{"compound": "TlScTe2", "space_group": "R-3m", "method": "ML-HSE", "optical dielectric constant": 10.1}
{"compound": "tetragonal ordered Cs0.5K0.5TlCl4", "space_group": "I-4", "method": "ML-HSE", "optical dielectric constant": 2.84}
{"compound": "rhombohedral BaNi2(PO4)2", "space_group": "R-3", "method": "ML-r²SCAN+U and HSE06", "optical dielectric constant": 3.10}
{"compound": "Ac6Al4GaP11", "space_group": "I-42d", "method": "ML-r²SCAN", "optical dielectric constant": 10.1}
{"compound": "trigonal Mn3InGaCu5Se10", "space_group": "P3m1", "method": "ML-r²SCANh", "optical dielectric constant": 7.77}
{"compound": "monoclinic Ba2RaCa3O12", "space_group": "C2/c", "method": "ML-r²SCANh", "optical dielectric constant": 3.14}
{"compound": "orthorhombic ScAl14N15", "space_group": "Cmc2_1", "method": "ML-r²SCAN", "optical dielectric constant": 4.42}
{"compound": "tetragonal Sc2GeO5", "space_group": "P4_2/n", "method": "ML-PBE0", "optical dielectric constant": 3.61}
{"compound": "orthorhombic LuY7O12", "space_group": "I2_12_12_1", "method": "ML-r²SCAN", "optical dielectric constant": 3.75}
{"compound": "Bi2CdO4", "space_group": "P21/c", "method": "ML-r²SCAN", "optical dielectric constant": 5.20}
{"compound": "Rb2MnV2O7", "space_group": "P42/mnm", "method": "ML-r²SCAN", "optical dielectric constant": 3.07}
{"compound": "rhombohedral Na4Be2Si6As8Se7", "space_group": "R3m", "method": "ML-HSE", "optical dielectric constant": 7.22}
{"compound": "triclinic Al2Si12Te15Se12", "space_group": "P1", "method": "ML-HSE", "optical dielectric constant": 6.07}
{"compound": "rhombohedral SrTcF6", "space_group": "R-3m", "method": "ML-HSE", "optical dielectric constant": 2.48}
{"compound": "K6Co2O7", "space_group": "Pmmn", "method": "ML-HSE", "optical dielectric constant": 3.05}
{"compound": "Na2MgZnF6", "space_group": "Pnma", "method": "ML-HSE", "optical dielectric constant": 1.97}